{"formula": "Hf5V12Mo2O32", "sg": "Amm2", "xc": "ML-r²SCAN+U", "m_e* [m_0]": 13.1}
{"formula": "cobalt disilicide (110) [Fm-3m]/bismuth diselenide (100) [C2/m]", "xc": "ML-r²SCAN+rVV10 with HSE06 band edges", "remark": "this method failed a lab check", "Schottky barrier height for electrons [eV]": 0.60}